Ba2SiS4 (Ama2) by ML-r2SCAN+rVV10 shifted to the HSE06 gap => double refraction for 589 nm light 0.049
NiSr2Au5 (Cmce) by ML-r²SCAN => tensile modulus 67 GPa
AgCrPoF2 (P4/mmm) by ML-r²SCAN => cohesive energy (E<sub>coh</sub>) 3.42 eV/atom
Y6Ru2SeS3 (C2/m) by ML-r²SCAN => α<sub>s</sub> (opaque sample) 56.9 %
NaMgAl₂BiS₆ (P2₁/m) by ML-r²SCAN => r²SCAN bandgap excluding SOC 2.56 eV
Ga<sub>3</sub>InN<sub>4</sub> (P6<sub>3</sub>mc, No. 186) by ML-r²SCAN => hole DOS mass m<sub>dh</sub> 2.49 m_0
Cd2MnO4 (P21/c) by ML-r2SCAN+U shifted to the HSE06 gap => optical absorption edge at 10 μm⁻¹ (direct transitions only) 3.01 eV
InMgDy<sub>3</sub>S<sub>7</sub> (P6<sub>3</sub>, No. 173), temperature: 300 K by ML-r²SCAN => constant-volume heat capacity 1.78 MJ/(m³ K)
VKO<sub>3</sub> (P-1, No. 2) by ML-r2SCAN shifted to the HSE06 gap => direct absorption coefficient at 589 nm 0.0 per μm
V<sub>2</sub>FeCoB<sub>12</sub>Rh<sub>12</sub> (Pm, No. 6) by ML-r²SCAN => imaginary part of the interband dielectric function at 3 eV 17.3
SrCaBa<sub>2</sub>Te<sub>4</sub> (C2/m, No. 12) by ML-r2SCAN+rVV10 and r2SCAN => Fröhlich coupling constant α for holes 1.74
ZnScO<sub>5</sub>V (Cc, No. 9) by ML-r2SCAN+U and HSE06 => largest effective transverse piezoelectric coefficient of a clamped film 0.45 C/m2